# ML estimates for possibly hypothetical materials (not simulated directly)

ML-DFT-r2SCAN predicts that ZrGe on diamond(001) has an areal energy density of the interface of 3.35 J/m2.
ML-HSE06 + spin-orbit coupling gives a Si0.71875Ge0.28125/Si0.53125Ge0.46875 heterostructure, strained to Ge (110) (remark: this method failed a lab check) a CBO (second layer − the first layer) of 0.12 eV.
ML-DFT-r2SCAN predicts that melt-quenched amorphous Si0.51La0.33Sr0.16Ox (remark: a learned potential made the glass) has an estimated bandgap with tail states of 4.48 eV.
ML-r2SCAN+rVV10 gives Pt2Si(101) covered by Pt3Sn(111) (remark: this method failed a lab check) a reversible work per unit area to separate the interface into two free surfaces of 2.70 J/m2.
an ML model of a dielectric-dependent hybrid + spin-orbit coupling gives a β-In0.25Ga1.75O3/β-Al0.5In0.5GaO3 heterostructure, strained to β-Al0.75In0.5Ga0.75O3 (001) (remark: this method failed a lab check) a VBO (first layer − the second layer) of -0.17 eV.
ML-DFT-r2SCAN predicts that rhombohedral Pd3Ni10In5Mg20 (No. 166) has a ΔEf of -0.22 eV per atom.
ML-DFT-r2SCAN predicts that tetragonal Sn3Ni4La2P (No. 99) has a modulus of rigidity of 42.0 GPa.
ML-r2SCAN+U predicts that monoclinic PdNiBi2O6 (No. 14) has an estimated band-gap energy of 0.91 eV.
ML-DFT-r2SCAN predicts that tetragonal Cr8B (No. 139) has an estimated band-gap energy of 0.00 eV.
ML-r2SCAN+rVV10 with HSE06 band edges predicts that a Ni3Se2(10-11)/CaZrO3(010) Schottky contact (remark: this method failed a lab check) has a Schottky barrier Φn of 2.58 eV.
ML-r2SCAN+rVV10 predicts that monoclinic NpCr2Rb2S6(101) (No. 12) has a γ_surf of 0.57 J/m2.
ML-r2SCAN+rVV10 gives monoclinic Cu3AgI4(210) (No. 5) (from the bulk band edges) a VBM depth below vacuum of 5.19 eV.
ML-DFT-r2SCAN gives monoclinic Cd2Na3SbO6 (No. 15) a valence-band hole effective mass of 4.1 mₑ.
ML-DFT-HSE06 gives Ti on Hf's site in HfSiO4 (I41/amd) (remark: further charges may be stable) a charge-state transition level (0/-1) referenced to the VBM of 3.88 eV.
ML-r2SCAN with HSE06 band edges predicts that Cl replacing O (ClO) in triclinic La2Si2O7 (No. 2) (in the growth that favours it most) (remark: further charges may be stable) has a midgap formation energy of 1.46 eV.
ML-r2SCAN+U predicts that rhombohedral Mn2FeTi3V6O24 (No. 146) has a modulus of rigidity of 51 GPa.
ML-r2SCAN+rVV10 with HSE06 band edges gives a Ho(10-10)/BaNiF6(11-20) Schottky contact (remark: this method failed a lab check; 4f levels left out) a Schottky barrier Φn of 0.49 eV.
ML-DFT-HSE06 predicts that tetragonal U3Cs4S10 (No. 139) has an estimated band-gap energy of 0.46 eV.
ML-HSE06 + spin-orbit coupling gives an Al0.5625Ga0.4375Sb/In0.4375Al0.5625As heterostructure, strained to InP (001) (remark: this method failed a lab check) a CBO (second layer − the first layer) of -0.33 eV.
ML-r2SCAN+rVV10 predicts that orthorhombic GaYSr2Te5 (No. 36) has a valence-band hole effective mass of 0.72 mₑ.
ML-r2SCAN+rVV10 with HSE06 band edges predicts that P63/m Ba4Ta2O9(10-12) on R-3c Al2O3(0001) has a VBO (film − the substrate) of 0.79 eV.
ML-HSE06 + spin-orbit coupling predicts that a Ge/Zn0.875Cd0.125S0.5Se0.375Te0.125 heterostructure, strained to Si0.46875Ge0.53125 (001) (remark: this method failed a lab check) has a CBO (second layer − the first layer) of -0.04 eV.
ML-DFT-HSE06 gives monoclinic NH4NaMnP2O7·3H2O (No. 9) a clamped-ion dielectric permittivity ε(∞) of 2.36.
ML-DFT-r2SCAN predicts that a dilute Si solute in Cu (Fm-3m) has an E_sol relative to the pure solute element of -0.22 eV.